- Pnma PtSi (100)/Pnma Ca₂SiO₄ (100) Schottky contact: ML-r²SCAN+rVV10 with HSE06 band edges (remark: this method failed a lab check) electron injection barrier 2.2 eV
- Fm-3m Ac (100)/Fm-3m SrTe (100) Schottky contact: ML-r²SCAN+rVV10 with HSE06 band edges (remark: this method failed a lab check) electron injection barrier 0.1 eV
- C2/m Ni3Sn4(001) on F-43m BeTe(110): ML-r²SCAN+rVV10 with HSE06 band edges (remark: this method failed a lab check) electron injection barrier 1.5 eV
- Pm-3m ScAl₃ (100)/I-42d CuGaSe₂ (103) Schottky contact, lattice match 2: ML-r²SCAN+rVV10 with HSE06 band edges (remark: this method failed a lab check) electron injection barrier 0.5 eV
- Im-3m Cr (111)/Pnma GeS (100) Schottky contact: ML-r²SCAN+rVV10 with HSE06 band edges (remark: this method failed a lab check) electron injection barrier 0.6 eV
- Pm-3m VTc (110)/Pna2₁ MgGeN₂ (010) Schottky contact: ML-r²SCAN+rVV10 with HSE06 band edges (remark: this method failed a lab check) electron injection barrier 1.5 eV
- Pnma IrGe(001) on Fm-3m CdF2(111): ML-r²SCAN+rVV10 with HSE06 band edges (remark: this method failed a lab check) electron injection barrier 0.4 eV
- F-43m NiMnSb(100) on Fd-3m Ge(100): ML-r²SCAN+rVV10 with HSE06 band edges (remark: this method failed a lab check) electron injection barrier 0.7 eV
- Fm-3m Cu(100) on R3m InSe(0001): ML-r²SCAN+rVV10 with HSE06 band edges (remark: this method failed a lab check) electron injection barrier -0.1 eV
- Fm-3m Pt (100)/C2/c LuNbO₄ (010) Schottky contact: ML-r²SCAN+rVV10 with HSE06 band edges (remark: this method failed a lab check) electron injection barrier 1.3 eV
- Pm-3m ScPt (110)/P4/nmm BaZrN₂ (001) Schottky contact: ML-r²SCAN+rVV10 with HSE06 band edges (remark: this method failed a lab check) electron injection barrier 0.0 eV
- Cmcm ZrSi₂ (001)/Pnna BiTaO₄ (010) Schottky contact: ML-r²SCAN+rVV10 with HSE06 band edges (remark: this method failed a lab check) electron injection barrier 1.8 eV
- Fm-3m Pt (100)/I4/mmm Ca₄Bi₂O (001) Schottky contact: ML-r²SCAN+rVV10 with HSE06 band edges (remark: this method failed a lab check) electron injection barrier 0.6 eV
- I4/mcm V₅Si₃ (100)/Cc Ga₂S₃ (010) Schottky contact: ML-r²SCAN+rVV10 with HSE06 band edges (remark: this method failed a lab check) electron injection barrier 1.3 eV
- Pnnm CuSe₂ (010)/Fm-3m AgCl (100) Schottky contact: ML-r²SCAN+rVV10 with HSE06 band edges (remark: this method failed a lab check) electron injection barrier 1.7 eV
- Cmcm TiSi₂ (010)/Fm-3m TmN (100) Schottky contact: ML-r²SCAN+rVV10 with HSE06 band edges (remark: this method failed a lab check; 4f levels left out) electron injection barrier -0.1 eV
- P6/mmm NdGa₂ (10-11)/Fm-3m Zn₂Ge (111) Schottky contact: ML-r²SCAN+rVV10 with HSE06 band edges (remark: this method failed a lab check; 4f levels left out) electron injection barrier 0.3 eV
- Fddd TiGe₂ (111)/R3m Sb₂TeSe₂ (0001) Schottky contact: ML-r²SCAN+rVV10 with HSE06 band edges (remark: this method failed a lab check) electron injection barrier -0.1 eV
- I4/mmm Pt2Si(100) on Fm-3m LiF(100): ML-r²SCAN+rVV10 with HSE06 band edges (remark: this method failed a lab check) electron injection barrier 5.6 eV
- P6/mmm BaAg₅ (0001)/Fm-3m ThO₂ (111) Schottky contact: ML-r²SCAN+rVV10 with HSE06 band edges (remark: this method failed a lab check) electron injection barrier 2.0 eV
- P4/mmm SrNb₄O₆ (001)/Fd-3m MgAl₂O₄ (110) Schottky contact: ML-r²SCAN+rVV10 with HSE06 band edges (remark: this method failed a lab check) electron injection barrier 2.9 eV
- I4/mmm TiAl3(112) on I-42d CuBSe2(101): ML-r²SCAN+rVV10 with HSE06 band edges (remark: this method failed a lab check) electron injection barrier 1.6 eV
- I4/mcm Ta2Ni(101) on P42/mnm MgTa2O6(100): ML-r²SCAN+rVV10 with HSE06 band edges (remark: this method failed a lab check) electron injection barrier 0.5 eV
- I4/mcm Co2B(110) on Pm-3m SrTiO3(110): ML-r²SCAN+rVV10 with HSE06 band edges (remark: this method failed a lab check) electron injection barrier 0.3 eV